# A fitted model's guesses

Crystal & Symmetry & Functional & Electronic dielectric constant \\
\hline
GaSH4 & No. 109 & ML-r2SCAN+U and HSE06 & 3.15 \\